Machine-learning estimates, not calculations

Crystal, Space group, System, Method, Remark, Result
wurtzite aluminum nitride, -, defect pair of interstitial Al and Al-site Zr (Alᵢ–Zr_Al), ML-hybrid DFT (HSE06), shallow levels aren't counted, charge-state transition level (1-/0) referenced to the VBM 5.26 eV
monoclinic HfO2, P21/c, As on O's site next to Sr on Hf's site, ML-estimated hybrid DFT (HSE06), -, pair binding energy (positive if bound) for neutral defects 3.83 eV
zinc-blende boron nitride, -, defect pair of a B vacancy and B-site La (VB–LaB), surrogate hybrid DFT (HSE06), -, pair binding energy (positive if bound) for La_B⁰ + V_B¹⁻ ⇌ (La_B-V_B)¹⁻ 2.94 eV
diamond-cubic germanium, "Fd3̄m, cubic", defect pair of the F interstitial and substitutional Te (Fᵢ–Te_Ge), ML-hybrid DFT (HSE06), -, pair binding energy (positive if bound) for neutral defects 1.54 eV
bixbyite In2O3, Ia-3, vacancy of O next to interstitial Ni, ML-estimated hybrid DFT (HSE06), -, pair binding energy (positive if bound) for neutral defects 0.74 eV
fcc rhodium, "Fm3̄m, cubic", diffusion of Rh-site In via Rh vacancies, ML-predicted DFT (r2SCAN), -, migration barrier 2.04 eV
alpha-beryllium oxide, -, defect pair of Be-site Li and O-site As (LiBe–AsO), estimated hybrid DFT (HSE06), -, pair binding energy (positive if bound) for Fermi energy at mid-gap -0.9 eV
rutile titanium dioxide, "P4₂/mnm, tetragonal", "interstitial F diffusion, 1+ charge state", surrogate DFT (r2SCAN), -, migration barrier 1.56 eV
2H-tungsten diselenide, -, defect pair of W-site Na and W-site Cd (NaW–CdW), ML-estimated hybrid DFT (HSE06), -, pair binding energy (positive if bound) for Cd_W²⁻ + Na_W¹⁻ ⇌ (Cd_W-Na_W)³⁻ 0.31 eV
monoclinic gallium oxide, -, defect pair of the Li interstitial and Ga-site In (Liᵢ–In_Ga), surrogate hybrid DFT (HSE06), -, pair binding energy (positive if bound) for neutral defects 0.03 eV
WC-type tantalum nitride, "P6̄m2, hexagonal", diffusion of N-site Au via N vacancies, ML-DFT (r2SCAN), -, migration barrier 4.94 eV
m-zirconia, -, defect pair of the Cu interstitial and Zr-site Si (Cuᵢ–Si_Zr), estimated hybrid DFT (HSE06), shallow levels aren't counted, charge-state transition level (1+/2+) under the CBM 2.71 eV
wurtzite zinc oxide, -, defect pair of the Cl interstitial and a Zn vacancy (Clᵢ–V_Zn), ML-predicted hybrid DFT (HSE06), -, pair binding energy (positive if bound) for V_Zn⁰ + Clᵢ¹⁺ ⇌ (V_Zn-Clᵢ)¹⁺ 2 eV
Cu2O, Pn-3m, "Au migration by the interstitial mechanism, cuprite, charge +1", estimated DFT (r2SCAN), -, migration barrier 0.68 eV
zircon (ZrSiO₄), -, defect pair of Zr-site Na and Zr-site La (NaZr–LaZr), ML-estimated hybrid DFT (HSE06), -, pair binding energy (positive if bound) for La_Zr¹⁻ + Na_Zr¹⁻ ⇌ (La_Zr-Na_Zr)²⁻ 0.05 eV
sinoite (disilicon dinitride oxide), -, defect pair of N-site Cl and Si-site Ca (ClN–CaSi), estimated hybrid DFT (HSE06), -, pair binding energy (positive if bound) for Fermi energy at mid-gap 3.59 eV